{"formula": "RhPSe", "sg": "P21/c", "xc": "ML-r2SCAN", "electronic permittivity by r2SCAN": 18.8}
{"formula": "ThAg2As2", "sg": "P-3m1", "xc": "ML-HSE06, on the structure from r2SCANh", "electronic permittivity in HSE06": 14.8}
{"formula": "Cs3K3Ca4F14", "sg": "Pna21", "xc": "ML-r2SCAN", "electronic permittivity by r2SCAN": 2.11}
{"formula": "MgSc3GeN5", "sg": "P1", "xc": "ML-HSE06, on the structure from r2SCAN", "electronic permittivity in HSE06": 6.64}
{"formula": "Nb2Rh2GaBi", "sg": "I-42d", "xc": "ML-HSE06", "electronic permittivity": 20.6}
{"formula": "SrAcAgTe3", "sg": "Cmcm", "xc": "ML-HSE06", "electronic permittivity": 7.10}
{"formula": "BiMg2InO6", "sg": "R3", "xc": "ML-r2SCAN", "electronic permittivity": 4.49}
{"formula": "BaAg2SnSe4", "sg": "I222", "xc": "ML-r2SCAN", "electronic permittivity by r2SCAN": 7.12}
{"formula": "Li2CuVTe2S2", "sg": "Cmm2", "xc": "ML-HSE06", "electronic permittivity": 5.43}
{"formula": "Fe5B2RhS6O6", "sg": "P1", "xc": "ML-r2SCAN+U and HSE06", "electronic permittivity": 6.17}
{"formula": "Na2W2O7", "sg": "Cmce", "xc": "ML-r2SCAN", "electronic permittivity by r2SCAN": 3.10}
{"formula": "C16H16N2O3", "sg": "P-1", "xc": "ML-r2SCAN", "electronic permittivity": 3.03}